A fitted model's guesses for real and hypothetical materials:

ML-r²SCAN+rVV10 with HSE06 band edges run on rubidium silver arsenide Rb₃Ag₃As₂ (No. 166), Asᵢ center (remark: further charges may be stable) finished: acceptor ionization energy (0/-) = 1.1 eV
ML-r2SCAN run on calcium carbide Ca₄C₃ (No. 10) finished: ΔEf = -0.1 eV atom⁻¹